All results below come from a machine-learned surrogate that estimates what the named method would give; none is a calculation or measurement. Some random noise has been added.

[estimated HSE06] The pairwise binding energy for silicon with Na at an interstitial site sitting right next to substitutional Co on the Si site (remark: all defects neutral) is 1.5 eV.
Estimated HSE06 neutral-state binding energy for germanium with C substituting for Ge sitting right next to the O-on-Ge substitution: about 0.4 eV.
Within estimated HSE06, the neutral-interstitial binding energy for an extra Cu atom between lattice sites trapped by a cluster of three Zn substituted next to a vacancy in Si (Fd-3m) comes to 2.4 eV.
The estimated HSE06 result for the binding energy (drop in energy from two distant neutral defects to one neutral pair) of one B atom in place of a host Ge atom next to an interstitial Fe atom in SiGe is about 1.57 eV.
When a complex of one vacancy and one Ga and three As on adjoining lattice sites in Si (Fd-3m) (remark: all defects neutral) is treated with estimated HSE06, the cumulative binding energy is 6.3 eV.
We consider the complex formed when an extra Au atom between lattice sites joins the vacancy-dopant cluster P2V in Si (Fd-3m) (remark: all defects neutral), for which the estimated HSE06 interstitial-to-cluster binding energy is 4.93 eV.
For the interstitial trapping energy (energy before capture minus energy after, neutral charge states throughout) for a single N3V defect in Ge with the Li_i defect attached, the estimated HSE06 value is 2.3 eV.
The estimated HSE06 number for the defect-pair binding energy of a defect pair in SiGe (F-43m) with one Zn atom in an interstitial position next to S substituting for Si (remark: all defects neutral) is about 1.85 eV.
For the Na_i defect attached to the vacancy-dopant cluster ZnV in Si, the estimated HSE06 trapping energy (energy released when the neutral cluster binds one more neutral interstitial) is 2.4 eV.
